1. face-centered cubic Rh, Sn at infinite dilution: ML-DFT-r2SCAN heat of solution from its element -0.70 eV
2. Ga(010) deposited on HfO₂(101) (tetragonal zirconia type): ML-r2SCAN+rVV10 with HSE06 band edges electron barrier 2.23 eV
3. Na6La3Pt3RhO12 (Cm): ML-r2SCAN+U hole mass 4.0 m_e
4. Cr3OsO6F2 (P2): ML-r2SCAN+rVV10 hole mass 4.3 m_e
5. Sn3NbN (Pm-3m): ML-DFT-r2SCAN formation energy 0.01 eV/atom
6. melt-quenched amorphous Zn₀.₄₄Ga₀.₃In₀.₂₆O₁.₂₈: ML-DFT-r2SCAN (remark: a learned potential made the glass) static dielectric constant 13.4
7. GaVH₅ (C2/c), (101̄) facet: ML-r2SCAN+U ionization potential 5.05 eV
8. a-ZrO₂ covered by CoZr: ML-DFT-r2SCAN (remark: a learned potential made the glass) unrelaxed work of separation 3.68 J/m²
9. melt-quenched amorphous Al₀.₇₅Y₀.₂₅O₁.₅: an ML model of a learned potential density 3.59 g/cm³
10. rhombohedral Ge₄As₂Te₇(0001)/orthorhombic YCuS₂(100) interface, lattice match 2: ML-r2SCAN+rVV10 (remark: this method failed a lab check) work of separation 0.32 J/m²
11. LuScO₃ (Pnma), Cl substitutional on O (ClO): ML-DFT-HSE06 (remark: further charges may be stable) transition level above valence band (+1/0) 5.53 eV
12. Cd6Zn7SnTe7Se7 (R3): ML-GW (G0W0 from r2SCAN) predicted band gap 1.53 eV
13. BaₓPb₁₋ₓHfO₃ (x = 0.5)/BaₓPb₁₋ₓSnO₃ (x = 0.5) (substrate: KTaO₃(001)): an ML model of a dielectric-dependent hybrid+SOC (remark: this method failed a lab check) electron barrier from the first layer into the second -1.14 eV
14. Si₁₋ₓGeₓ (x = 0.90625)/Al₀.₃₇₅Ga₀.₆₂₅As₀.₇₅P₀.₂₅ (substrate: Ge(001)): ML-HSE06+SOC (remark: this method failed a lab check) hole barrier from the first layer into the second 0.79 eV
15. HfBeBSi (P-3m1): ML-DFT-r2SCAN plasma energy in r2SCAN 3.98 eV
16. Sc₂V₂C₃ (C2/m), (101) facet: ML-DFT-r2SCAN surface energy 2.02 J/m2
17. Cs₆Na₂₃B₈IO₃₀ (P1̄), at 300 K: ML-DFT-r2SCAN isotopically pure lattice thermal conductivity 0.91 W/(m K)
18. Al₀.₉₃₇₅Ga₀.₀₆₂₅As₀.₁₈₇₅Sb₀.₈₁₂₅/InₓGa₁₋ₓSb (x = 0.6875) (substrate: MgSe₀.₂₅Te₀.₇₅(110)): ML-HSE06+SOC (remark: this method failed a lab check) hole barrier from the first layer into the second -0.50 eV
19. La₂TiO₅ (Pnma), Mg substitutional on La (MgLa): ML-DD-RSH-CAM (remark: further charges may be stable) transition level above valence band (+1/0) 1.79 eV
20. Ir₂InSb (P6̄m2), neutral Ir monovacancy (VIr), Ir-rich: ML-DFT-r2SCAN formation energy 0.40 eV
21. melt-quenched amorphous Si₀.₇₈Ti₀.₂₂O₂: ML-DFT-HSE06 (remark: a learned potential made the glass) predicted gap with tail states 5.07 eV
22. melt-quenched amorphous Ge₀.₄₅As₀.₃₂S₀.₂₃: ML-r2SCAN with HSE06's shift (remark: a learned potential made the glass; this method failed a lab check) predicted Tauc gap 0.61 eV
23. La3ScO6 (Cmc21), Tm on Sc's site, in the growth that favours it most: ML-r2SCAN with HSE06 band edges (remark: further charges may be stable) formation energy with Fermi level in mid gap 0.19 eV
24. melt-quenched amorphous Ge₀.₂₆Sb₀.₂Te₀.₂₂Se₀.₃₂: ML-r2SCAN+D3 (remark: a learned potential made the glass) predicted gap without tail states 1.19 eV